Estimated by a model fitted to DFT

[surrogate HSE06] diamond cubic Si [Fd-3m], interstitial Cr next to interstitial Na: association energy (positive = bound) for neutral pair from neutral constituents = 0.3 eV
[surrogate HSE06] wurtzite GaN [P63mc], Hf on Ga's site next to a vacancy of Ga: association energy (positive = bound) for Hf_Ga^{+} + V_Ga^{-} → (Hf_Ga-V_Ga)^{0} = 1.04 eV
[ML-estimated HSE06] monoclinic HfO2, complex formed by a Li interstitial and a Ni interstitial: association energy (positive = bound) for Li_i^{+} + Ni_i^{-} → (Li_i-Ni_i)^{0} = 0.55 eV
[ML-HSE06] rutile SnO2, complex formed by substitutional Y on the Sn site and a Cu interstitial: association energy (positive = bound) for Y_Sn^{-} + Cu_i^{+} → (Y_Sn-Cu_i)^{0} = 0.83 eV